Estimated by a model fitted to DFT

According to estimated r2SCAN+rVV10, Ca₄P₂O(001) covered by LiGa(111) (remark: this method failed a lab check: work of separation) has a W_sep of 0.9 J m⁻².
According to estimated r2SCAN+rVV10, TmOI(001) covered by YGa₂(101̄1) (remark: this method failed a lab check: work of separation) has a W_sep of 0.5 J m⁻².
According to estimated r2SCAN+rVV10, BaCO₃(101) covered by CrB₄(100) (remark: this method failed a lab check: work of separation) has a W_sep of 1.5 J m⁻².
According to estimated r2SCAN+rVV10, Ti₈C₅(011̄2) covered by Cu₃Au(100) has a W_sep of 3 J m⁻².
At the estimated r2SCAN+rVV10 level, Pm-3m YZn(100) on P63/mmc Re(10-11) shows a W_sep of 4 J m⁻².
At the estimated r2SCAN+rVV10 level, Fm-3m Ir(111) on I4/mmm TiH2(101) shows a W_sep of 3.7 J m⁻².
According to estimated r2SCAN+rVV10, Ag(111) on LaInO3(100) (orthorhombic perovskite structure) (remark: this method failed a lab check: a work of adhesion's change between two substrates) has a W_sep of 0.9 J m⁻².
According to estimated r2SCAN+rVV10, ScRh₃(100) covered by YbIn(111) has a W_sep of 3.4 J m⁻².